Surrogate-model predictions

## InGaZnO4 in P2/m, iodine on the oxygen site next to substitutional strontium on the indium sublattice, an ordered alloy
estimated HSE06 results
remark: shallow levels aren't counted
ε(+1/0) above the valence band maximum: 0.77 eV

## zinc-blende SiC, complex of a C_Si substitution and interstitial K
surrogate HSE06 results
binding energy in the neutral charge state: 0.41 eV

## 2H-AlN, complex of substitutional lithium on the aluminum sublattice and interstitial chlorine
ML-predicted HSE06 results
remark: shallow levels aren't counted
energy of the 0/-1 transition above the valence band top: 1.49 eV

## zinc-blende InP, 0 state of the interstitial He atom
ML-HSE06 results
migration barrier: 0.79 eV

## zinc-blende GaAs in F-43m, vacancy on the As sublattice in the first coordination shell of one F atom in an interstitial position
surrogate HSE06 results
remark: shallow levels aren't counted
energy of the 0/-2 transition above the valence band top: 1.17 eV

## bulk 2H-WSe2, single C atom replacing W and a single S atom replacing Se on neighbouring sites
estimated HSE06 results
binding energy (positive if they attract) (C_W(-1) + S_Se(0) → C_W–S_Se(-1)): 0.06 eV

## bixbyite In2O3, one S atom in place of a host O atom paired with the Sn_In substitutional defect at nearest-neighbour distance
estimated HSE06 results
binding energy at E_F = the host's own trapped hole's level: -1.85 eV

## polar orthorhombic HfO2 in Pca21, complex of a N_O substitution and substitutional nitrogen on the oxygen sublattice
surrogate HSE06 results
fixed-charge binding energy (q = +1): 2.31 eV

## α-Al2O3, nearest-neighbor pair of a N_O substitution and Ga at an Al site
surrogate HSE06 results
remark: shallow levels aren't counted
energy of the +3/+1 transition above the valence band top: 1.05 eV

## β-Ga2O3, B on the Ga sublattice immediately neighbouring the Fe_i defect
ML-predicted HSE06 results
remark: shallow levels aren't counted
+2/+1 level, VBM-referenced: 2.25 eV

## hafnon, HfSiO4, one Sn atom in place of a host Hf atom as a nearest neighbour of the Hf vacancy
estimated HSE06 results
E_B (neutral): 0.06 eV

## low quartz (SiO2), complex of C replacing an O atom and Na in place of one Si atom
ML-predicted HSE06 results
energy gain upon C_O(-2) + Na_Si(-3) → C_O–Na_Si(-5): -3.52 eV

## silicon, complex of the Mn interstitial and one Cu atom in place of a host Si atom at nearest-neighbour separation
ML-predicted HSE06 results
complex binding energy with E_F at mid-gap: 2.04 eV

## SnO2 in P42/mnm, Te interstitial in the +6 charge state, rutile
ML-estimated r2SCAN results
hopping barrier for long-range diffusion: 1.94 eV

## rutile GeO2, diffusing N interstitials carrying total charge +3
ML-predicted HSE06 results
migration barrier: 1.52 eV

## hexagonal La2O3 in P-3m1, K_i interstitial beside C on the La site
ML-predicted HSE06 results
pair binding energy (C_La(-3) + K_i(+1) → C_La–K_i(-2)): 1.38 eV